These calculated values have been blurred a little, so none is exact

Compound	Space group	Case	Method	Remark	Association energy (isolated defects minus complex) for neutral pair from neutral constituents [eV]
zinc-blende GaAs	F-43m	Si on As's site next to a vacancy of As	approximate DFT-HSE06	v_As can rearrange into a lower defect	1.32